Surrogate-model predictions for materials that may not exist.

We ran ML-r²SCAN on ScAgHgF6 (space group #62) (remark: without LO-TO splitting) and found that its highest phonon wavenumber at q = 0 (without LO–TO splitting) is 525 1/cm.